SiMoW2S10 [#43]; ML-r2SCAN+U; largest gap in the phonon spectrum 64 1/cm
Ce2Sr3O8 [#166]; ML-r2SCAN+U; largest gap in the phonon spectrum 78 1/cm
Ta5Pt4P4 [I212121]; ML-r2SCAN; largest gap in the phonon spectrum 69 1/cm
MoSrSnO6 [#102]; ML-r2SCAN; largest gap in the phonon spectrum 47 1/cm